These notes report only estimates from a machine-learned model of what the named methods would give, not calculations or measurements. Some random noise has been added.

The ML-r2SCAN+rVV10 prediction for the work of separation (relaxed separated slabs minus the joined interface, per unit area, with the impurity on its preferred side) of K(110)/TiC(110) (rock salt structure) with 5.0e14 atoms/cm² of N between film and substrate (remark: this method has passed no lab check, and failed one on pairs that react) is about 1.4 J/m².
The ML-r2SCAN+rVV10 prediction for the relaxed work of adhesion of Rh(001) on rutile-type SnO2(110) with N at 1/2 monolayer coverage between them (remark: this method failed a lab check: a work of adhesion's change between two substrates) is 0.9 J/m2.
The ML-r2SCAN result for the relaxed film-substrate work of separation of Cu(111) in contact with NiGe(011) (MnP structure) across an interface containing 1.1e15 atoms/cm² of F (remark: not checked against measurements) is about 0.80 J/m².
Method: ML-r2SCAN; property: interfacial work of separation (both surfaces relaxed, impurity retained by the one that binds it more strongly); structure: the Na(110)/polar orthorhombic hafnia-type ZrO2(210) stack with 1.0e15 Cl atoms per square centimetre between the layers (remark: not checked against measurements); value: 1.4 J/m2.
Within ML-r2SCAN+rVV10, the film-substrate work of separation (including relaxation, with the impurity remaining on the surface where it is more stable) for Bi(0001) on Al-ended V2AlC(0001) (211 MAX structure) with B impurities at 9.6e14 cm⁻² between them (remark: this method has passed no lab check, and failed one on pairs that react) comes to 0.41 J/m2.
ML-r2SCAN puts the work of separation for Ni(001) on SiC(110) (zinc blende structure) with F at a coverage of 0.39 ML where the two meet (remark: not checked against measurements) at 1.5 J/m².
In the case of the W(110)/NbC(110) (rock salt structure) interface after the addition of F impurities at 8.2e14 cm⁻² (remark: this method has passed no lab check, and failed one on pairs that react), the relaxed work of separation (cost per unit area of detaching the film, with the impurity on the more favourable face) from ML-r2SCAN+rVV10 is 1.1 J/m2.
